Estimates for ideal, clean interfaces

Compound; Functional; Remark; Work of separation per unit area [J m-2]
LaZn(110)/Nb₃Te(110) junction; ML-predicted r2SCAN+rVV10; -; 3.2
AuSn(10-11)/LaCuO₂(01-12) junction; ML-predicted r2SCAN+rVV10; this method failed a lab check: work of separation; 0.9